Machine-learning estimates, not calculations

With estimated r2SCAN+rVV10, we obtain for a film of P4/mmm MnPd(001) on Pm-3m Pd<sub>3</sub>Sn(111) a work of separation of 3.1 J/m².
With estimated r2SCAN+rVV10, we obtain for a film of I4/m Nb<sub>5</sub>Te<sub>4</sub>(110) on P4<sub>2</sub>/mnm SnO<sub>2</sub>(101) (remark: this method failed a lab check: work of separation) a work of separation of 1.2 J/m².